ML estimates for known or invented materials

Ba vacancy migration in Ba1 Mo1 O8 P2 (No. 2) (ion charge: 2, path: the easiest) was studied in ML-r2SCAN+U on a learned potential's paths, where its migration barrier equals 1.75 eV. the strontium orthogermanate(001) surface (No. 62) (from the bulk band edges) was studied in ML-HSE06 hybrid DFT, where its valence band maximum below the vacuum level equals 5.67 eV. B1 Ni4 Zn1 (No. 71) was studied in ML-r2SCAN meta-GGA, where its estimated band-gap energy equals 0.00 eV. Within ML-r2SCAN meta-GGA, In2 Pd8 Zr1 (No. 12) is found to have a plasma frequency ω_p of 3.70 eV. Within ML-r2SCAN meta-GGA, Cu2 Ga11 Y2 Zn11 (No. 12) is found to have a plasma frequency ω_p of 4.82 eV. Within ML-r2SCAN+rVV10 with HSE06 band edges, a Ti3C2Cl2 contact to ZrS2 monolayer (remark: this method failed a lab check) is found to have a Schottky barrier height for electrons of 0.25 eV. A neutral missing O atom in manganese(III) metaphosphate (No. 56) (O-rich) was studied in ML-r2SCAN+U, where its E_form equals 2.97 eV. Ga0.21Ge0.24Si0.16Se0.39 glass was studied in ML-r2SCAN+D3 (remark: a learned potential made the glass), where its formation energy equals -0.24 eV/atom. Within ML-r2SCAN meta-GGA, In2Fe2Sn (R-3m) is found to have a modulus of elasticity in shear of 37.8 GPa. P6/mmm TiB2(10-11) on Fm-3m ScN(100) was studied in ML-r2SCAN+rVV10 with HSE06 band edges (remark: this method failed a lab check), where its Schottky barrier height for electrons equals -0.02 eV. Within ML-r2SCAN meta-GGA, ordered ZnGe0.5Si0.5N2 (No. 82) is found to have a B_0 of 204 GPa. Sn0.76Ga0.13In0.11O1.88 glass was studied in ML-r2SCAN meta-GGA (remark: a learned potential made the glass), where its static relative permittivity equals 14.5. Dy2Ge2O7 (Fd-3m) (at 300 K) was studied in ML-r2SCAN meta-GGA, where its monoisotopic lattice thermal conductivity equals 6.1 W/m-K. Within ML-r2SCAN+rVV10, S4 Sb2 Si1 (No. 2) (at 300 K) is found to have a monoisotopic lattice thermal conductivity of 1.69 W/m-K. Within an ML model of a dielectric-dependent hybrid + SOC, a β-(AlxGa1−x)2O3 (x = 0.25)/β-(AlxGa1−x)2O3 (x = 0.625) heterostructure on β-Ga2O3(−201) (remark: this method failed a lab check) is found to have a valence band offset ΔE_v (positive if lower in β-Al1.25Ga0.75O3) of 0.25 eV. Se3 Ta1 Y1 (No. 10) was studied in ML-r2SCAN+rVV10, where its formation energy per atom equals -1.44 eV/atom. Within an ML model of a dielectric-dependent hybrid + SOC, a LaInO3/BiGaxLu1−xO3 (x = 0.5) heterostructure on La0.5Bi0.5ScO3(001) (remark: this method failed a lab check) is found to have a valence band offset ΔE_v (positive if lower in BiGa0.5Lu0.5O3) of -0.67 eV. Within ML-r2SCAN meta-GGA, the (210) surface of ScCrZn4 (F-43m) is found to have a work function Φ of 4.07 eV. the crystalline W3YN4–a-Al2O3 interface, with 2 interfacial O atoms per nm² was studied in ML-r2SCAN meta-GGA (remark: a learned potential made the glass; this method failed a lab check), where its effective work function equals 4.20 eV. Within ML-r2SCAN meta-GGA, the (0001) surface of Pr2Zr7O2C8 (R-3m) is found to have a work function Φ of 3.87 eV. Within ML-r2SCAN+rVV10 with HSE06 band edges, Fm-3m LaSb(100) on Cmc21 Si2N2O(100) (remark: this method failed a lab check) is found to have a Schottky barrier height for electrons of 3.50 eV. Within ML-HSE06 + SOC, an InxAl1−xP (x = 0.0625)/Al0.6875In0.3125As0.625Sb0.375 heterostructure on InAs(001) (remark: this method failed a lab check) is found to have a conduction band offset ΔE_c (positive if lower in In0.0625Al0.9375P) of 0.57 eV. Ba4ZrO6 (I4/mmm) was studied in ML-r2SCAN and HSE06, where its electronic dielectric constant equals 3.80. Within ML-optB86b-vdW, Al2 S1 (No. 164) is found to have an estimated band-gap energy of 0.00 eV.